Surrogate-model predictions for possibly hypothetical materials (not first-principles results).

Calculations on the ZrO₂–FePt interface with ML-DFT-r2SCAN (remark: a learned potential made the glass; this method failed a lab check) yield a Φm,eff of 4.7 eV.

Calculations on the HfO₂–largely disordered PtAu interface with ML-DFT-r2SCAN (remark: a learned potential made the glass; this method failed a lab check) yield a Φm,eff of 5.3 eV.

With ML-DFT-r2SCAN, we obtain for Sb3Zr on amorphous ZrO2 (remark: a learned potential made the glass; this method failed a lab check) a Φm,eff of 4.2 eV.

Calculations on crystalline IrNi on amorphous SiO2 with ML-DFT-r2SCAN (remark: a learned potential made the glass; this method failed a lab check) yield a Φm,eff of 5.0 eV.

With ML-DFT-r2SCAN, we obtain for Pt3Nb on amorphous Al2O3 with 7 O/nm² between them (remark: a learned potential made the glass; this method failed a lab check) a Φm,eff of 6.0 eV.

Calculations on crystalline Ti3AlN4 on amorphous HfO2 with 2 O/nm² between them with ML-DFT-r2SCAN (remark: a learned potential made the glass; this method failed a lab check) yield a Φm,eff of 4.2 eV.

With ML-DFT-r2SCAN, we obtain for the Al₂O₃–crystalline Co₃AlN₄ interface, interfacial oxygen 4.5 nm⁻² (remark: a learned potential made the glass; this method failed a lab check) a Φm,eff of 5.2 eV.

Calculations on the HfSiO₄–Nb₃Cr interface with ML-DFT-r2SCAN (remark: a learned potential made the glass; this method failed a lab check) yield a Φm,eff of 4.0 eV.

With ML-DFT-r2SCAN, we obtain for the ZrO₂–Cd₃Ir interface (remark: a learned potential made the glass; this method failed a lab check) a Φm,eff of 3.9 eV.

With ML-DFT-r2SCAN, we obtain for the Al₂O₃–HfIn interface (remark: a learned potential made the glass; this method failed a lab check) a Φm,eff of 4.0 eV.

Calculations on the ZrO₂–Ba₃Hf interface, interfacial oxygen 2 nm⁻² with ML-DFT-r2SCAN (remark: a learned potential made the glass; this method failed a lab check) yield a Φm,eff of 3.5 eV.

Calculations on the Al₂O₃–crystalline CdTi interface with ML-DFT-r2SCAN (remark: a learned potential made the glass; this method failed a lab check) yield a Φm,eff of 3.8 eV.

Calculations on Zn3Ru on amorphous HfO2 with ML-DFT-r2SCAN (remark: a learned potential made the glass; this method failed a lab check) yield a Φm,eff of 3.7 eV.

With ML-DFT-r2SCAN, we obtain for the Al₂O₃–W₃Hf interface, interfacial oxygen 7 nm⁻² (remark: a learned potential made the glass; this method failed a lab check) a Φm,eff of 4.3 eV.

With ML-DFT-r2SCAN, we obtain for the ZrO₂–La₃Au interface, interfacial oxygen 4.5 nm⁻² (remark: a learned potential made the glass; this method failed a lab check) a Φm,eff of 3.5 eV.

Calculations on the SiO₂–crystalline Sc₃Zr interface with ML-DFT-r2SCAN (remark: a learned potential made the glass; this method failed a lab check) yield a Φm,eff of 3.3 eV.

Calculations on the ZrO₂–Fe₃Hf interface with ML-DFT-r2SCAN (remark: a learned potential made the glass; this method failed a lab check) yield a Φm,eff of 3.9 eV.

With ML-DFT-r2SCAN, we obtain for the ZrO₂–Co₃Zr interface, interfacial oxygen 2 nm⁻² (remark: a learned potential made the glass; this method failed a lab check) a Φm,eff of 4.0 eV.

Calculations on the HfO₂–crystalline PdC interface, interfacial oxygen 2 nm⁻² with ML-DFT-r2SCAN (remark: a learned potential made the glass; this method failed a lab check) yield a Φm,eff of 4.5 eV.

With ML-DFT-r2SCAN, we obtain for the HfSiO₄–crystalline MoNi interface, interfacial oxygen 7 nm⁻² (remark: a learned potential made the glass; this method failed a lab check) a Φm,eff of 5.3 eV.

With ML-DFT-r2SCAN, we obtain for the Al₂O₃–Nb₃Cu interface, interfacial oxygen 4.5 nm⁻² (remark: a learned potential made the glass; this method failed a lab check) a Φm,eff of 4.3 eV.

Calculations on the Al₂O₃–crystalline V₃BaN₄ interface with ML-DFT-r2SCAN (remark: a learned potential made the glass; this method failed a lab check) yield a Φm,eff of 3.4 eV.

Calculations on the HfO₂–crystalline V₃HfC₄ interface with ML-DFT-r2SCAN (remark: a learned potential made the glass; this method failed a lab check) yield a Φm,eff of 4.4 eV.

Calculations on the Al₂O₃–crystalline Ag₃Cu interface, interfacial oxygen 4.5 nm⁻² with ML-DFT-r2SCAN (remark: a learned potential made the glass; this method failed a lab check) yield a Φm,eff of 6.1 eV.

With ML-DFT-r2SCAN, we obtain for the Al₂O₃–Y₃Ni interface, interfacial oxygen 2 nm⁻² (remark: a learned potential made the glass; this method failed a lab check) a Φm,eff of 3.3 eV.

With ML-DFT-r2SCAN, we obtain for the SiO₂–HfY interface (remark: a learned potential made the glass; this method failed a lab check) a Φm,eff of 3.2 eV.

With ML-DFT-r2SCAN, we obtain for the ZrO₂–largely disordered PbRu interface, interfacial oxygen 7 nm⁻² (remark: a learned potential made the glass; this method failed a lab check) a Φm,eff of 5.0 eV.

With ML-DFT-r2SCAN, we obtain for the ZrO₂–crystalline Ta₃Zr interface, interfacial oxygen 4.5 nm⁻² (remark: a learned potential made the glass; this method failed a lab check) a Φm,eff of 3.7 eV.

With ML-DFT-r2SCAN, we obtain for the HfO₂–ZrTa interface (remark: a learned potential made the glass; this method failed a lab check) a Φm,eff of 3.5 eV.

Calculations on the ZrO₂–crystalline CuNb interface, interfacial oxygen 7 nm⁻² with ML-DFT-r2SCAN (remark: a learned potential made the glass; this method failed a lab check) yield a Φm,eff of 4.2 eV.

With ML-DFT-r2SCAN, we obtain for the HfO₂–crystalline Zr₃Nb interface (remark: a learned potential made the glass; this method failed a lab check) a Φm,eff of 3.6 eV.

Calculations on the ZrO₂–Bi₃Ta interface with ML-DFT-r2SCAN (remark: a learned potential made the glass; this method failed a lab check) yield a Φm,eff of 4.4 eV.